amorphous La2O3-Y2O3-SiO2 (molar ratio 54.3:18.1:27.6) | ML-r2SCAN meta-GGA (remark: a learned potential made the glass) | static k value 21.3
amorphous Sr73Si24Ti3 oxide | ML-r2SCAN meta-GGA (remark: a learned potential made the glass) | static k value 12.0
amorphous ZnO-In2O3-SnO2 (30.4 mol% SnO2 and 17 mol% In2O3, balance ZnO) | ML-r2SCAN meta-GGA (remark: a learned potential made the glass) | static k value 15.0
amorphous SiO2-TeO2-ZnO (molar ratio 70:19:11) | ML-r2SCAN meta-GGA (remark: a learned potential made the glass) | static k value 6.02
amorphous Zr39Ti39Mn22 oxide | ML-r2SCAN meta-GGA (remark: a learned potential made the glass) | static k value 22.4
amorphous SiO2-B2O3-P2O5 (molar ratio 62.1:27.6:10.3) | ML-r2SCAN meta-GGA (remark: a learned potential made the glass) | static k value 3.83
amorphous Si43Al36B21 oxynitride with 10% N | ML-r2SCAN meta-GGA (remark: a learned potential made the glass) | static k value 5.36
amorphous HfO2-SiO2-SrO (molar ratio 60:34:6) | ML-r2SCAN meta-GGA (remark: a learned potential made the glass) | static k value 12.0
amorphous TiO2-La2O3 (molar ratio 85.1:14.9) | ML-r2SCAN meta-GGA (remark: a learned potential made the glass) | static k value 28.8
amorphous S41Ge30Te29 | ML-r2SCAN meta-GGA (remark: a learned potential made the glass) | static k value 11.5
amorphous HfO2-Al2O3-ZrO2 (molar ratio 76.9:18.3:4.7) | ML-r2SCAN meta-GGA (remark: a learned potential made the glass) | static k value 16.4
amorphous SnO2-Al2O3-In2O3-ZnO (molar ratio 84.3:7.9:4.5:3.4) | ML-r2SCAN meta-GGA (remark: a learned potential made the glass) | static k value 14.1
amorphous ZnO-ZrO2-Ta2O5 (molar ratio 62.6:25.7:11.7) | ML-r2SCAN meta-GGA (remark: a learned potential made the glass) | static k value 18.4
amorphous ZrO2-BaO (molar ratio 57:43) | ML-r2SCAN meta-GGA (remark: a learned potential made the glass) | static k value 17.9
amorphous La2O3-TiO2-Nb2O5 (molar ratio 34.6:52.9:12.5) | ML-r2SCAN meta-GGA (remark: a learned potential made the glass) | static k value 24.3
amorphous Ba0.5Zr0.29Hf0.21O0.91N0.39 | ML-r2SCAN meta-GGA (remark: a learned potential made the glass) | static k value 17.6
amorphous Se69Sb21Te10 | ML-r2SCAN meta-GGA (remark: a learned potential made the glass) | static k value 21.8
amorphous In2O3-SnO2-ZnO-Al2O3 (molar ratio 26.5:40.8:23.1:9.5) | ML-r2SCAN meta-GGA (remark: a learned potential made the glass) | static k value 14.5
amorphous Si0.94Ca0.06O0.23N1.14 | ML-r2SCAN meta-GGA (remark: a learned potential made the glass) | static k value 8.5
amorphous Zr95Al5 oxynitride with 85% N | ML-r2SCAN meta-GGA (remark: a learned potential made the glass) | static k value 29.6
amorphous Si50N44Ge6 (density 2.691 g/cm³) | ML-r2SCAN meta-GGA (remark: a learned potential made the glass) | static k value 11.0
amorphous Co42C39H19 (density 2.004 g/cm³) | ML-r2SCAN meta-GGA (remark: a learned potential made the glass) | static k value 13.2
amorphous Ta75Te21Nb4 oxide | ML-r2SCAN meta-GGA (remark: a learned potential made the glass) | static k value 20.0
amorphous Ga2O3-ZnO-Lu2O3 (molar ratio 32.1:57.1:10.7) | ML-r2SCAN meta-GGA (remark: a learned potential made the glass) | static k value 12.6